Estimates for ideal, clean interfaces

Ge2As2Te5(0001) [P-3m1] with a Cu(100) [Fm-3m] overlayer
functional: estimated r²SCAN+rVV10
remark: this method failed a lab check: work of separation
work of separation: 1.3 J/m^2

Ca2Ge(001) [Pnma] with an InBi(102) [P4/nmm] overlayer
functional: estimated r²SCAN+rVV10
remark: this method failed a lab check: work of separation
work of separation: 1.1 J/m^2

MgF2(100) (rutile type) covered by Bi(0001)
functional: estimated r²SCAN+rVV10
remark: this method failed a lab check: a work of adhesion's change between two substrates
work of separation: 0.2 J/m^2

P-4m2 AlInAs2(100) [zincblende (110)] on P-4m2 AlGaAs2(112) [zincblende (110)]
functional: estimated r²SCAN+rVV10
work of separation: 1.9 J/m^2

RbCl(100) [Fm-3m] with a PdCu3(100) [Pm-3m] overlayer
functional: estimated r²SCAN+rVV10
remark: this method failed a lab check: work of separation
work of separation: 0.4 J/m^2

SrF2(110) (fluorite type) covered by Ce(001)
functional: estimated r²SCAN+rVV10
remark: this method failed a lab check: a work of adhesion's change between two substrates
work of separation: 0.7 J/m^2

Pd4S(001) [P-421c] with a Nb3Sn(100) [Pm-3n] overlayer
functional: estimated r²SCAN+rVV10
work of separation: 4.9 J/m^2

Im-3m Fe(111) on P63/mmc Zr2N2S(0001)
functional: estimated r²SCAN+rVV10
remark: this method failed a lab check: work of separation
work of separation: 2.4 J/m^2